Machine-learning estimates, not calculations

When cubic TiN(100) on a tetragonal CuMnAs(100) substrate is calculated with surrogate r2SCAN+rVV10, the W_sep is 1.69 J m-2.
When cubic La(100) on a trigonal SiTe2(01-11) substrate is calculated with surrogate r2SCAN+rVV10, the W_sep is 2.84 J m-2.
We ran surrogate r2SCAN+rVV10 on orthorhombic CoGe2(110) on a cubic BaNbO3(100) substrate and found that its W_sep is 2.11 J m-2.
When cubic PbS(100) on a half-Heusler VFeSb(100) substrate is calculated with surrogate r2SCAN+rVV10, the W_sep is 1.88 J m-2.
We ran surrogate r2SCAN+rVV10 on orthorhombic TiGe2(010) on a tetragonal Cs2HgO2(101) substrate (remark: this method failed a lab check: work of separation) and found that its W_sep is 0.36 J m-2.
When rhombohedral NaInS2(10-14) on an antifluorite K2Te(110) substrate is calculated with surrogate r2SCAN+rVV10, the W_sep is 0.43 J m-2.
We ran surrogate r2SCAN+rVV10 on hexagonal Cd(10-11) on a tetragonal V3B2(100) substrate and found that its W_sep is 2.67 J m-2.
When cubic LaPd3(110) on a tetragonal Mo3B2(201) substrate is calculated with surrogate r2SCAN+rVV10, the W_sep is 3.52 J m-2.
When Pnma Ru2Si(001) on I-42d CuAlS2(101) is calculated with surrogate r2SCAN+rVV10 (remark: this method failed a lab check: work of separation), the W_sep is 1.82 J m-2.
When orthorhombic Sc2Te3(001) on a cubic YNiBi(110) substrate is calculated with surrogate r2SCAN+rVV10, the W_sep is 1.08 J m-2.
When tetragonal Mo2B(101) on a hexagonal NiSb(10-10) substrate is calculated with surrogate r2SCAN+rVV10, the W_sep is 2.77 J m-2.
When hexagonal Ti2GaC(0001) on a δ-Ni2Si(001) substrate is calculated with surrogate r2SCAN+rVV10, the W_sep is 4.61 J m-2.
When orthorhombic CaSO4(010) on a rhombohedral BaNiF6(10-10) substrate is calculated with surrogate r2SCAN+rVV10, the W_sep is 0.59 J m-2.
We ran surrogate r2SCAN+rVV10 on cubic ScN(100) on an orthorhombic BaCl2(100) substrate and found that its W_sep is 0.37 J m-2.
We ran surrogate r2SCAN+rVV10 on the interface between W(110) and YB2(10−11) (aluminium diboride type) (remark: this method has passed no lab check, and failed one on pairs that react) and found that its W_sep is 3.52 J m-2.
We ran surrogate r2SCAN+rVV10 on fcc Pd(100) on an orthorhombic PbZrO3(001) substrate (remark: this method failed a lab check: work of separation) and found that its W_sep is 1.49 J m-2.
We ran surrogate r2SCAN+rVV10 on hexagonal LaCu2(10-10) on a cubic BaNbO3(100) substrate and found that its W_sep is 2.51 J m-2.
When fcc Au(100) on a tetragonal W2B(001) substrate is calculated with surrogate r2SCAN+rVV10, the W_sep is 4.24 J m-2.
We ran surrogate r2SCAN+rVV10 on orthorhombic Pd2B(010) on a tetragonal FePt(101) substrate and found that its W_sep is 2.93 J m-2.
When monoclinic Cu2GeS3(010) on a cubic KBr(110) substrate is calculated with surrogate r2SCAN+rVV10, the W_sep is 0.29 J m-2.
When cubic HfW2(110) on a tetragonal Hf5Te4(100) substrate is calculated with surrogate r2SCAN+rVV10, the W_sep is 2.23 J m-2.
We ran surrogate r2SCAN+rVV10 on R-3m LiPb(10-11) on Fm-3m SrF2(111) (remark: this method failed a lab check: work of separation) and found that its W_sep is 0.72 J m-2.
When orthorhombic Ru2Si(100) on a L21 Co2FeAl(110) substrate is calculated with surrogate r2SCAN+rVV10, the W_sep is 3.96 J m-2.
When β-Ta2N(11-2-1) on a tetragonal Hf2Ge(112) substrate is calculated with surrogate r2SCAN+rVV10, the W_sep is 3.58 J m-2.
We ran surrogate r2SCAN+rVV10 on tetragonal W5Si3(100) on a D0a TaNi3(010) substrate and found that its W_sep is 4.27 J m-2.
We ran surrogate r2SCAN+rVV10 on cubic KMgF3(110) on an orthorhombic HfGeTe4(010) substrate and found that its W_sep is 0.27 J m-2.
When ε-Cu15Si4(100) on a rhombohedral LiPb(10-11) substrate is calculated with surrogate r2SCAN+rVV10, the W_sep is 1.82 J m-2.
We ran surrogate r2SCAN+rVV10 on the interface between Re(0001) and Mo-terminated Mo3Si(110) (A15 type) (remark: this method has passed no lab check, and failed one on pairs that react) and found that its W_sep is 5.07 J m-2.
When tetragonal HfO2(001) on a tetragonal XeF2(101) substrate is calculated with surrogate r2SCAN+rVV10, the W_sep is 0.52 J m-2.
When L12 NbIr3(111) on a tetragonal Sr3Ti2O7(001) substrate is calculated with surrogate r2SCAN+rVV10 (remark: this method failed a lab check: work of separation), the W_sep is 1.3 J m-2.
When M'-GdTaO4(010) on a tetragonal TlInSe2(100) substrate is calculated with surrogate r2SCAN+rVV10, the W_sep is 0.44 J m-2.
When tetragonal CdSnAs2(110) on a perovskite SrBiO3(010) substrate is calculated with surrogate r2SCAN+rVV10, the W_sep is 1.46 J m-2.